Q: What does ML-DFT-r2SCAN give for Mn4AlSi4RhO6 (space group No. 11)?
A: The imaginary dielectric function ε_2 (interband only) at 2 eV is 8.9.